Neural-network predictions for materials that may not exist (not first-principles results)

compound; space group; theory; interband part of Im ε(ω) at a photon energy of 1.5 eV
Y4HgGe2Au; Cmcm; ML-r2SCAN meta-GGA; 18.3